Output of a DFT surrogate for known or invented materials (not calculations).

1. C$_{13}$H$_{14}$N$_2$O$_4$ [P2$_1$, monoclinic]: ML-r2SCAN+rVV10 electron band mass 8.7 m0
2. SrSiCl [R$\bar{3}$m, rhombohedral]: ML-r2SCAN electron band mass 0.42 m0